Estimates, from a fitted model

Bear in mind that LiBiCF6 has an ML-estimated volume per atom of 13.13 Å³.